# Machine-learning estimates

Q: What does ML-r2SCAN on a learned potential's paths give for Fe migration by the vacancy mechanism in FeVO4 in P2/c (charge: 3, path: the easiest)?
A: The diffusion energy barrier is 1.64 eV.